Estimates, from a fitted model

# ML-estimated enthalpy of formation [eV/atom]
Rh3Pb -0.09
CaAs$_{2}$O$_{4}$ -2.03
Dy$_{8}$TeO$_{11}$ -3.76
IrPd$_{2}$ 0.08
Ag1 Ge2 N2 Na1 -0.08
NbCu$_{2}$ -0.03
Cl6 Er1 K1 Rb2 -2.45
Sb$_{2}$Ni$_{3}$ -0.28